Values estimated by a neural network for possibly hypothetical materials (not first-principles results):

## Ca2Sn7O16 [R-3], point defect N_{O}, in the growth that favours it most
ML-r²SCAN with HSE06 band edges results
remark: further charges may be stable
defect formation energy E^f for a mid-gap Fermi level: 3.0 eV

## K0.5Ag0.5Ta0.75Nb0.25O3/SrSn0.25Ti0.75O3 on NaTa0.75Nb0.25O3(001)
an ML model of a dielectric-dependent hybrid+SOC results
remark: this method failed a lab check
conduction band lineup (SrSn0.25Ti0.75O3 measured from K0.5Ag0.5Ta0.75Nb0.25O3): 0.3 eV

## EuTl7Sb8 [P4mm], Sb diffusion via vacancies, ion charge: -3, path: the easiest
ML-r²SCAN+rVV10 on a learned potential's paths results
activation barrier for hopping: 0.7 eV

## Si0.40625Ge0.59375/Si0.3125Ge0.6875, coherently strained to (001)-oriented Si0.25Ge0.75
ML-HSE06+SOC results
remark: this method failed a lab check
conduction band lineup (Si0.3125Ge0.6875 measured from Si0.40625Ge0.59375): 0.1 eV